A fitted model's guesses:

[ML-r2SCAN+rVV10] SrMgTl2Cd2Ag2Se8 (space group #8) (remark: without LO-TO splitting): highest zone-center phonon = 271 cm-1